Machine-learning estimates, not calculations

Task: estimate the ML-estimated r²SCAN+rVV10 result for LaNi2(110)/Zr(10-10).
Answer: ideal work of separation (W_sep) 3.08 J/m2

Q: What does ML-estimated r²SCAN+rVV10 give for P42/nmc HfO2(001) on Fm-3m NaI(100)?
A: The ideal work of separation (W_sep) is 0.34 J/m2.

Task: estimate the ML-estimated r²SCAN+rVV10 result for NaI(100)/BiOF(001).
Answer: ideal work of separation (W_sep) 0.36 J/m2

Q: What does ML-estimated r²SCAN+rVV10 give for MgO2H2(0001)/Cs2GeF6(111)?
A: The ideal work of separation (W_sep) is 0.31 J/m2.

Task: estimate the ML-estimated r²SCAN+rVV10 result for V3S(100)/CdTe(110) (remark: this method failed a lab check: work of separation).
Answer: ideal work of separation (W_sep) 1.42 J/m2

Task: estimate the ML-estimated r²SCAN+rVV10 result for R-3m B(01-12) on P-31m CdAs2O6(10-10).
Answer: ideal work of separation (W_sep) 5.11 J/m2

Q: What does ML-estimated r²SCAN+rVV10 give for Im-3m Nb(110) on Fm-3m Al(111)?
A: The ideal work of separation (W_sep) is 3.67 J/m2.

Q: What does ML-estimated r²SCAN+rVV10 give for Pm-3m SrMg(110) on P212121 BaSiO3(001) (remark: this method failed a lab check: work of separation)?
A: The ideal work of separation (W_sep) is 0.73 J/m2.

Task: estimate the ML-estimated r²SCAN+rVV10 result for the Re(0001)/LaAlO3(10−10) (rhombohedral perovskite type) interface (remark: this method failed a lab check: a work of adhesion's change between two substrates).
Answer: separation work 1.2 J/m2

Q: What does ML-estimated r²SCAN+rVV10 give for MgI2(0001)/DyCl3(021)?
A: The ideal work of separation (W_sep) is 0.11 J/m2.

Task: estimate the ML-estimated r²SCAN+rVV10 result for Cs(100)/BaMoO3(100).
Answer: ideal work of separation (W_sep) 0.87 J/m2

Task: estimate the ML-estimated r²SCAN+rVV10 result for AuSn4(010)/NiGe(001).
Answer: ideal work of separation (W_sep) 1.48 J/m2

Q: What does ML-estimated r²SCAN+rVV10 give for P4/mmm TiAl(110) on Pm-3m YPd3(100)?
A: The ideal work of separation (W_sep) is 4.87 J/m2.

Q: What does ML-estimated r²SCAN+rVV10 give for the Sr(001)/WSi2(101) (molybdenum disilicide type) interface (remark: this method has passed no lab check, and failed one on pairs that react)?
A: The separation work is 2.16 J/m2.

Q: What does ML-estimated r²SCAN+rVV10 give for the Nb(110)/Pd2Si(0001) (Fe2P type) interface (remark: this method has passed no lab check, and failed one on pairs that react)?
A: The separation work is 3.76 J/m2.

Task: estimate the ML-estimated r²SCAN+rVV10 result for P63/mmc Tc(0001) on F-43m AgI(110) (remark: this method failed a lab check: work of separation).
Answer: ideal work of separation (W_sep) 1.2 J/m2

Task: estimate the ML-estimated r²SCAN+rVV10 result for ScRh3(111)/HgCdTe2(001) [zincblende (100)] (remark: this method failed a lab check: work of separation).
Answer: ideal work of separation (W_sep) 1.79 J/m2

Q: What does ML-estimated r²SCAN+rVV10 give for NiB(010)/AcOBr(001) (remark: this method failed a lab check: work of separation)?
A: The ideal work of separation (W_sep) is 0.38 J/m2.

Q: What does ML-estimated r²SCAN+rVV10 give for LaRh2(111)/TaRu(110)?
A: The ideal work of separation (W_sep) is 3.46 J/m2.

Task: estimate the ML-estimated r²SCAN+rVV10 result for CoGa3(100)/MnO2(100) (remark: this method failed a lab check: work of separation).
Answer: ideal work of separation (W_sep) 2.04 J/m2

Task: estimate the ML-estimated r²SCAN+rVV10 result for the Al(111)/SiO2(110) (rutile structure) interface (remark: this method failed a lab check: a work of adhesion's change between two substrates).
Answer: separation work 0.82 J/m2

Task: estimate the ML-estimated r²SCAN+rVV10 result for Nb2Se(001)/Co2MnGe(111).
Answer: ideal work of separation (W_sep) 2.58 J/m2

Q: What does ML-estimated r²SCAN+rVV10 give for P63/mmc Ru(10-10) on Fm-3m BaO(100) (remark: this method failed a lab check: work of separation)?
A: The ideal work of separation (W_sep) is 1.37 J/m2.

Q: What does ML-estimated r²SCAN+rVV10 give for B13C2(01-12)/tetragonal YSi2(101)?
A: The ideal work of separation (W_sep) is 2.93 J/m2.

Q: What does ML-estimated r²SCAN+rVV10 give for Nb4O5(101)/Ta(100)?
A: The ideal work of separation (W_sep) is 3.27 J/m2.

Q: What does ML-estimated r²SCAN+rVV10 give for TaMoN(001)/VTc(110)?
A: The ideal work of separation (W_sep) is 3.11 J/m2.

Q: What does ML-estimated r²SCAN+rVV10 give for Cmcm Fe3Al2Si4(001) on Fd-3m C(110) (remark: this method failed a lab check: work of separation)?
A: The ideal work of separation (W_sep) is 4.44 J/m2.

Q: What does ML-estimated r²SCAN+rVV10 give for I4/mcm Ir3Si(101) on Cmcm Pd3S(001)?
A: The ideal work of separation (W_sep) is 2.89 J/m2.

Q: What does ML-estimated r²SCAN+rVV10 give for the Mo(110)/Li2CO3(001) (zabuyelite type) interface (remark: this method failed a lab check: a work of adhesion's change between two substrates)?
A: The separation work is 0.51 J/m2.

Q: What does ML-estimated r²SCAN+rVV10 give for Fm-3m PbSe(111) on R-3 ZnTiO3(0001)?
A: The ideal work of separation (W_sep) is 0.61 J/m2.

Q: What does ML-estimated r²SCAN+rVV10 give for Nb3Au(111)/tetragonal ZrO2(101) (remark: this method failed a lab check: work of separation)?
A: The ideal work of separation (W_sep) is 2.24 J/m2.

Task: estimate the ML-estimated r²SCAN+rVV10 result for Fe(110)/Cu2GeTe3(010).
Answer: ideal work of separation (W_sep) 1.84 J/m2